Surrogate-model predictions for possibly hypothetical materials:

Q: What does ML-r2SCAN give for CdZn4O5 (P21)?
A: The effective mass of a hole (m*$_{h}$) is 2.09 m₀.